Q: What does ML-r²SCAN+rVV10 with HSE06 band edges give for CuPd(110) on Sr-terminated SrHfO3(010) (orthorhombic perovskite type)?
A: The n-type SBH is 3.03 eV.

Task: estimate the ML-r²SCAN+rVV10 with HSE06 band edges result for Ni(111) on CaTiO3(100) (orthorhombic perovskite type).
Answer: n-type SBH 0.24 eV